Estimates for ideal, clean interfaces

{"formula": "Pm-3n Nb3Te(110) on P63/mmc Ti2AlN(0001)", "xc": "ML-estimated r²SCAN+rVV10", "work of separation W_sep [J/m2]": 4.15}
{"formula": "film of Zr (0001) on La2SiO5 (−101) (X1 oxyorthosilicate type)", "xc": "ML-estimated r²SCAN+rVV10", "remark": "this method failed a lab check: a work of adhesion's change between two substrates", "work of separation W_sep [J/m2]": 1.65}